Output of a DFT surrogate

ML-DFT-PBEsol gives CoRhNaSb(001) (space group No. 129) a work function of 2.12 eV. ML-DFT (r2SCAN) predicts that MnDyGe(201) (space group No. 62) has a work function of 3.54 eV. ML-DFT (r2SCAN) gives Ni₆Fe₅Ge(013) (space group No. 71) a work function of 4.72 eV. ML-DFT (r2SCAN) gives TiCeN₂(001) (space group No. 59) a work function of 2.26 eV. ML-DFT (r2SCAN) gives Hf₄LaSrN₄(401̄) (space group No. 5) a work function of 2.80 eV. ML-DFT (r2SCAN) gives ordered Ba₀.₅Sr₀.₅Mg₂Ge(0001) (space group No. 187) a work function of 2.05 eV. ML-DFT (r2SCAN) predicts that the (310) surface of Be2Mo4Pt4W5 (space group I4/mmm) has a work function of 4.59 eV. ML-r2SCAN+rVV10 predicts that the (0001) surface of Co (space group R-3m) has a work function of 5.09 eV.